A fitted model's guesses for materials that may not exist.

an ML model of the study of a defect (r²SCAN+rVV10, against HSE06's band edges) run on GeAs4Te7 in P-3m1, C on As's site (remark: further charges may be stable) finished: defect's formation energy in mid-gap, under the growth that favours it = 2.30 eV
an ML model of the study of a defect (r²SCAN+rVV10, against HSE06's band edges) run on BiSbTe3 in R3m, interstitial H (remark: further charges may be stable) finished: defect's formation energy in mid-gap, under the growth that favours it = 1.59 eV
ML-r²SCAN+rVV10 with HSE06 band edges run on Cs3Bi2Cl9 in P-3m1, interstitial Cl, in the growth that favours it most (remark: further charges may be stable) finished: formation energy with Fermi level in mid gap = 0.81 eV
ML-r²SCAN with HSE06 band edges run on GaAl3N4 in #6, O_N defect, optimal growth conditions for forming the defect (remark: further charges may be stable) finished: formation energy with Fermi level in mid gap = 0.53 eV
ML-r²SCAN+rVV10 with HSE06 band edges run on InAl2As3 in #9, V_As defect, optimal growth conditions for forming the defect (remark: further charges may be stable) finished: formation energy with Fermi level in mid gap = 2.68 eV
ML-r²SCAN with HSE06 band edges run on CdBeSn2P4 in I-4, Sn vacancy, in the growth that favours it most (remark: further charges may be stable) finished: formation energy with Fermi level in mid gap = 1.72 eV
an ML model of the study of a defect (r²SCAN+rVV10, against HSE06's band edges) run on silicon monoselenide (SiSe) in #14, H_i defect (remark: further charges may be stable) finished: defect's formation energy in mid-gap, under the growth that favours it = 1.55 eV
an ML model of the study of a defect (r²SCAN, against HSE06's band edges) run on GaAlO3 in #161, H_i defect (remark: further charges may be stable) finished: defect's formation energy in mid-gap, under the growth that favours it = 1.15 eV